## CaO$_2$Zn (Pnma)
ML-DFT-r2SCAN results
vibrational free energy (600 K): -72 meV/atom

## Cl$_{15}$Sc$_3$ZnZr$_3$ (P3m1)
ML-DFT-r2SCAN results
vibrational free energy (600 K): -150 meV/atom

## CrMnO$_4$ (P4$_2$/mmc)
ML-r2SCAN+U results
vibrational free energy (600 K): -15 meV/atom

## MnN$_3$Y$_2$ (Immm)
ML-DFT-r2SCAN results
vibrational free energy (600 K): -54 meV/atom

## F$_2$MoNiO$_8$P$_2$ (P-1)
ML-r2SCAN+U results
vibrational free energy (600 K): -13 meV/atom

## iron chromite (Ima2)
ML-r2SCAN+U results
vibrational free energy (600 K): -21 meV/atom

## BO$_4$Te (P-1)
ML-DFT-r2SCAN results
vibrational free energy (600 K): -1 meV/atom

## C$_4$Ca$_4$F$_2$MgN$_8$ (P2$_1$/c)
ML-DFT-r2SCAN results
vibrational free energy (600 K): -12 meV/atom

## BiCr$_2$InS$_6$ (P2$_1$/m)
ML-DFT-r2SCAN results
vibrational free energy (600 K): -123 meV/atom

## AgCu$_3$Mg$_3$Sb$_3$ (F-43m)
ML-DFT-r2SCAN results
vibrational free energy (600 K): -178 meV/atom

## Cu$_2$NiO$_4$Sn (C2/m)
ML-DFT-r2SCAN results
vibrational free energy (600 K): -66 meV/atom

## Ag$_2$S$_2$Se$_2$SiZn (Fmm2)
ML-DFT-r2SCAN results
vibrational free energy (600 K): -171 meV/atom

## BaNH (Pnma)
ML-DFT-r2SCAN results
vibrational free energy (600 K): -36 meV/atom

## BaZn2(BO3)2 (P212121)
ML-DFT-r2SCAN results
vibrational free energy (600 K): -31 meV/atom

## NbO$_6$WZn (C2/m)
ML-DFT-r2SCAN results
vibrational free energy (600 K): -51 meV/atom

## Co$_3$Mn$_2$Si (P-3m1)
ML-DFT-r2SCAN results
vibrational free energy (600 K): -82 meV/atom